Properties predicted by machine learning for possibly hypothetical materials (not calculations)

ML-r2SCAN predicts that crystalline CuIr on an amorphous ZrO2 substrate, interfacial oxygen 4.5 nm⁻² (remark: a learned potential made the glass) has an unrelaxed work of adhesion of 2.07 J/m2. ML-r2SCAN predicts that largely disordered Sr3Nb on an amorphous Al2O3 substrate (remark: a learned potential made the glass) has an unrelaxed work of adhesion of 3.19 J/m2.